Estimates for ideal, clean interfaces

* Hf3Te2(001) on Pt2B(10-10): surrogate r2SCAN+rVV10 work of separation 0.9 J/m²
* TaN(10-11) (P-6m2) on SrNbO3(100): surrogate r2SCAN+rVV10 work of separation 3.2 J/m²
* GaF3(01-12) on BeSiN2(010): surrogate r2SCAN+rVV10 work of separation 1.6 J/m²
* Cu2GeS3(010) on BaSnO3(110): surrogate r2SCAN+rVV10 work of separation 1.2 J/m²
* Ru5Si3(010) on Ge(111): surrogate r2SCAN+rVV10 (remark: this method failed a lab check: work of separation) work of separation 2.7 J/m²
* Pd(111) on Ni3N(11-21): surrogate r2SCAN+rVV10 work of separation 3.8 J/m²
* LaRh2(110) on Hf5Ge3(10-10): surrogate r2SCAN+rVV10 work of separation 4.8 J/m²
* YbPd(110) on CuAl(001): surrogate r2SCAN+rVV10 work of separation 2.4 J/m²
* Ibam Ti6Ge5(010) on Pm-3m LaMg(100): surrogate r2SCAN+rVV10 work of separation 2.4 J/m²
* AgAuF4(100) on RbF(100): surrogate r2SCAN+rVV10 work of separation 0.5 J/m²
* CrO2(110) on SnTe(110): surrogate r2SCAN+rVV10 (remark: this method failed a lab check: work of separation) work of separation 1 J/m²
* C2/c Nb2O5(100) on P63mc AlN(11-20): surrogate r2SCAN+rVV10 work of separation 2.6 J/m²
* Nb2Se3(10-1) on Ag2O3(010): surrogate r2SCAN+rVV10 (remark: this method failed a lab check: work of separation) work of separation 1.8 J/m²
* P63/mmc MnSb(10-11) on P21/m ZrTe3(001): surrogate r2SCAN+rVV10 work of separation 0.9 J/m²
* Tc(0001) on hexagonal CdS(11-20): surrogate r2SCAN+rVV10 (remark: this method failed a lab check: work of separation) work of separation 1.9 J/m²
* Sn(100) on δ-NbN(100): surrogate r2SCAN+rVV10 work of separation 1.2 J/m²
* Pm-3m CuAu3(100) on Pnma ZrPtGe(101): surrogate r2SCAN+rVV10 work of separation 3 J/m²
* FeNi3(111) on TiTe2(0001): surrogate r2SCAN+rVV10 work of separation 1.5 J/m²
* Nb2C(100) on Ti3B4(001): surrogate r2SCAN+rVV10 work of separation 4 J/m²
* AgMg(110)/La2SiO5(−101) interface: surrogate r2SCAN+rVV10 (remark: this method failed a lab check: a work of adhesion's change between two substrates) work of separation 0.9 J/m²
* LiPb(11-20) on Zn2SnO4(010) [spinel (110)]: surrogate r2SCAN+rVV10 (remark: this method failed a lab check: work of separation) work of separation 2 J/m²
* Pmmn RuB2(001) on Pnma PtSi(011): surrogate r2SCAN+rVV10 work of separation 3.1 J/m²
* Pnma LaYO3(100) on Fm-3m MgO(100): surrogate r2SCAN+rVV10 work of separation 0.9 J/m²
* P4/mmm FePd(101) on I4/mmm Y2BiO2(001): surrogate r2SCAN+rVV10 work of separation 2.8 J/m²
* hexagonal ZnS(0001)A [4H polytype] on hexagonal GaN(0001)B: surrogate r2SCAN+rVV10 work of separation 1.1 J/m²
* CuAu(101)/NbN(110) interface: surrogate r2SCAN+rVV10 (remark: this method has passed no lab check, and failed one on pairs that react) work of separation 2.8 J/m²
* ScGe2(010) on SrMoO4(001): surrogate r2SCAN+rVV10 (remark: this method failed a lab check: work of separation) work of separation 1.5 J/m²
* Pmmn CuTe(001) on P6/mmm YB2(10-11): surrogate r2SCAN+rVV10 work of separation 1.2 J/m²
* Cmcm HfSi2(010) on P4/mbm YB4(001): surrogate r2SCAN+rVV10 work of separation 4.5 J/m²
* I4/mmm K2HgO2(001) on Fm-3m CsH(100): surrogate r2SCAN+rVV10 work of separation 0.2 J/m²
* AgInS2(110) on CaSe(100): surrogate r2SCAN+rVV10 work of separation 0.7 J/m²
* F-43m NdPdBi(110) on F-43m ZnSe(110): surrogate r2SCAN+rVV10 work of separation 0.9 J/m²